Formula; Space group; System; Functional; Remark; Result
Ti₅CrRu₆; Immm, orthorhombic; -; ML-DFT (r2SCAN); -; resistivity at 300 K 17.6 μΩ cm
Sc; P6₃/mmc, hexagonal; dilute Ni solute; ML-DFT (r2SCAN); -; heat of solution from its element 0.14 eV
MgMnTe₂; P4̄m2, tetragonal; -; ML-r²SCAN+rVV10; -; mean electron effective mass 1.79 electron masses
Na(IF₅)₂(HF₂); I4/mcm, tetragonal; neutral Va(F), F-rich conditions; ML-DFT (r2SCAN); -; formation energy 2.93 eV
Zn₂MgN₃(010) surface; Cmc2₁, orthorhombic; -; ML-DFT (r2SCAN); -; work function 4.67 eV
Ba₂ZnThSe₅; Cmc2₁, orthorhombic; -; ML-r²SCAN+rVV10; -; shear modulus 21.8 GPa
B in the W matrix (T = 900 K); -; -; ML-DFT (r2SCAN); -; free energy of segregation to grain boundaries -3.38 eV
LaCrO₃(100) (Pnma)/ZnS(110) (F4̄3m) stack, lattice match 2; -; -; ML-r²SCAN+rVV10; this method failed a lab check; work of separation 1.33 J/m²